Estimates from a network trained on simulations for materials that may not exist:

Q: What does ML-r2SCAN give for Ag3Al2F9 in R-3c, rhombohedral?
A: The F_vib(50 K) is 51.6 meV per atom.

Task: estimate the ML-r2SCAN result for LiAuF4 in C2/c, monoclinic.
Answer: F_vib(600 K) -89 meV per atom

Q: What does ML-r2SCAN give for K4PrScP2S2O16 in P2_1/m, monoclinic?
A: The double refraction is 0.030.

Task: estimate the ML-r²SCAN+U result for CdCuTcF6 in P4_2nm, tetragonal.
Answer: theoretical density 5.09 g/cc